# Neural-network predictions for real and hypothetical materials

At the ML-HSE06 + spin-orbit coupling level, the InP/In0.4375Ga0.5625As0.3125P0.6875 heterojunction, strained to InP (110) (remark: this method failed a lab check) shows a CBO (In0.4375Ga0.5625As0.3125P0.6875 − InP) of -0.12 eV.

At the ML-r2SCAN level, a neutral vacancy on the silver sublattice (V(Ag)) in LaAgTl in P-62m, #189 (silver-rich environment) shows a ΔEf of 0.78 eV.

At the ML-r2SCAN+rVV10 with HSE06 band edges level, nitrogen at the sulfur position (N(S)) in P2TeS6 in R3, #146 (at the allowed chemical potentials that minimize its formation energy) (remark: further charges may be stable) shows a defect formation energy E^f for a mid-gap Fermi level of 1.97 eV.

According to ML-r2SCAN, a Ni2Ge contact to ZnO (0001) has an interface energy E_int of 1.42 J/m².

According to ML-r2SCAN+D4, ZrTeSe in P21/m, #11 has an incompressibility of 26.1 GPa.

According to ML-r2SCAN, AcZrPa3RuO12 in P4mm, #99 has an incompressibility of 185 GPa.

At the ML-r2SCAN level, NaHoP2O7 in P21/c, #14 shows a me* of 0.54 m₀.

According to ML-HSE06, the (001) surface plane of Mn3Pr2O6 in P21/m, #11 (from the bulk band edges) (remark: 4f levels left out) has an E_vac − E_VBM of 4.87 eV.

According to ML-r2SCAN, Ba9Sn2GeSe6F18 in C2/m, #12 has a hole effective mass of 2.21 m₀.

At the ML-r2SCAN+rVV10 level, KTi2Sn13F35 in P-3m1, #164 shows an estimated Eg of 2.73 eV.

According to ML-r2SCAN+rVV10, the NiAl (110)/C54-type TiSi2 (111) interface (remark: this method failed a lab check) has a work of separation W_sep of 2.50 J/m².

According to ML-r2SCAN, an amorphous SiO2–HfO2 dielectric stack incorporating a layer of Ga–Sc–O with cation fractions of 75% Ga and 25% Sc (remark: a learned potential made the glass; this method failed a lab check; the HfO2 is largely crystalline) has a gate threshold voltage shift of 0.048 V.

According to ML-r2SCAN+rVV10 with HSE06 band edges, B6As (10-11) deposited on CaMg2As2 (0001) has a VBO (B6As − CaMg2As2) of -0.96 eV.

At the ML-r2SCAN with hybrid band edges level, Zr0.9As0.1O2.05 in contact with MoSe2 monolayer (remark: a learned potential made the glass; this method failed a lab check) shows a conduction band discontinuity (barrier for electrons) of 1.34 eV.

According to ML-PBEsol, CsSc2TlTe2 in P4/mmm, #123 has an estimated Eg of 0.00 eV.

At the ML-PBEsol level, the (11-1) surface of Sn5Sb4Au10 in Pm shows a surface energy of 0.60 J/m².

At the ML-r2SCAN+rVV10 with HSE06 band edges level, K3As (0001) deposited on SrIn2O4 (100) shows a VBO (K3As − SrIn2O4) of 2.38 eV.

According to ML-r2SCAN, Ca4Ti3MnPdO13 in Cmce, #64 has a me* of 1.55 m₀.

According to ML-r2SCAN+rVV10 with HSE06 band edges, a NbAs (001)/cubic GeTe (111) Schottky contact, coincidence cell 2 (remark: this method failed a lab check) has an electron injection barrier of 0.16 eV.

At the ML-r2SCAN level, Zr2Cu on AlGaAs2(001) shows an interface energy E_int of -0.59 J/m².

According to ML-r2SCAN, an isolated Nb solute atom in zirconium (Zr) in P63/mmc, #194 has an enthalpy of solution from the pure element of 0.69 eV.

At the ML-r2SCAN+rVV10 level, the (100) surface plane of Mg3Hg2Te5 in I-4m2, #119 shows a surface energy of 0.37 J/m².

According to ML-r2SCAN, quasi-harmonic to first order, Mg3Nb14V6C6N15 in Cmc21, #36 has an average linear CTE at 300 K (r2SCAN) of 6.2 ppm/K.

According to ML-HSEsol, SrPbCu16Fe7In7Te32 in P-42m, #111 has an estimated Eg of 0.16 eV.

At the ML model of a dielectric-dependent hybrid + spin-orbit coupling level, the SrTiO3/Pb0.5Ba0.5TiO3 heterojunction, strained to KTa0.5Sb0.5O3 (001) (remark: this method failed a lab check) shows a VBO (SrTiO3 − Ba0.5Pb0.5TiO3) of -0.60 eV.

According to ML-r2SCAN+rVV10, the MoTe2 monolayer/VN (100) interface has a rigid work of separation of 0.61 J/m².

According to ML-HSE06, strontium at the calcium position (Sr(Ca)) in calcium metaantimonate (CaSb2O6) in P-31m, #162 (remark: further charges may be stable) has an ε(+/0) − Ev of 0.65 eV.

According to ML-r2SCAN, Ba8Cu2Bi5Sb2S6 in I4/mmm, #139 has an incompressibility of 43.5 GPa.

At the ML-r2SCAN+rVV10 with HSE06 band edges level, the MoS2 monolayer/Tl (0001) interface (remark: this method failed a lab check) shows an electron injection barrier of 0.22 eV.

At the ML-rev-vdW-DF2 level, HeTh3Si4C6 in P6222 shows an E_f of -0.36 eV/atom.

At the ML-r2SCAN level, Ta4Nb6Ni4Pd in Pm, #6 shows an estimated Eg of 0.00 eV.

At the ML-r2SCAN level, a neutral vacancy on the oxygen sublattice (V(O)) in Ag3Zn2TaO6 in C2/m, #12 (oxygen-rich environment) shows a ΔEf of 3.47 eV.